A fitted model's guesses for materials that may not exist (not simulated directly).

With ML-r²SCAN with HSE06 band edges, we obtain for Ni3Si on c-BN(110) (remark: this method failed a lab check) a Schottky barrier height for electrons of 2.98 eV.
Calculations on TaNi2 deposited on AlN(0001) with ML-r²SCAN with HSE06 band edges (remark: this method failed a lab check) yield a Schottky barrier height for electrons of 2.88 eV.